{"compound": "HfTiPdO6", "space_group": "Pmc21", "method": "ML-r²SCAN+U+rVV10", "remark": "without LO-TO splitting", "highest-frequency Γ mode without LO–TO splitting [cm^-1]": 780}
{"compound": "C16O12CoN8", "space_group": "#4", "method": "ML-r²SCAN+rVV10 and HSE06", "total (electronic + ionic) dielectric constant": 3.90}
{"compound": "monolayer ZrS3 on VTe2", "method": "ML-r²SCAN+rVV10", "unrelaxed separation energy per unit area [J/m^2]": 0.30}
{"compound": "EuZn13", "space_group": "#226", "method": "ML-r2SCAN meta-GGA", "ω_p [eV]": 3.32}
{"compound": "CaScO3", "space_group": "#14", "system": "(10-1) facet, from the bulk band edges", "method": "ML-r2SCAN meta-GGA", "VBM depth below vacuum [eV]": 5.81}
{"compound": "LaNbSe2", "space_group": "#160", "method": "ML-r2SCAN meta-GGA", "heat of formation [eV/atom]": -1.51}
{"compound": "monolayer WS2 covered by a-BaO", "method": "ML-r²SCAN with hybrid band edges", "remark": "a learned potential made the glass; this method failed a lab check", "conduction band discontinuity ΔE_c (positive if higher in the insulator) [eV]": 2.38}
{"compound": "GaN covered by a-Sn2In2O7", "method": "ML-r²SCAN with hybrid band edges", "remark": "a learned potential made the glass; this method failed a lab check", "conduction band discontinuity ΔE_c (positive if higher in the insulator) [eV]": -1.34}